Estimates, from a fitted model

For each compound: ML-estimated Debye temperature θ_D [K]; ML-estimated thermal conductivity κ [W/(m K)]
Li5 O4 P1 V1 594 2.96
HfNb2Ga4 387 16.4
C4 Li4 Si1 680 7.9
Al2 Co3 Ge3 447 42.5
Pb$_{0.52}$Sn$_{0.4}$Se$_{0.6}$Te$_{0.48}$ 163 0.57
Ba1 Ni13 379 38.7
Bi3Pd 129 10.9
Ba$_{0.9}$Zn$_{0.1}$Cu$_{2}$SnS$_{2}$Se$_{2}$ 241 0.77
PtS$_{0.78}$Te$_{1.22}$ 210 3.12
As2 Be1 Si1 457 63
Fe$_{0.2}$Co$_{0.8}$ 433 96
Hf0.38Ta0.62 176 17.8
S3 Si1 Yb1 281 1.61
O8 P2 Pr1 Te1 355 1.76
Hf0.0034Zr0.0306B2Se0.809 472 19.2
Ni0.8I0.2 270 20.2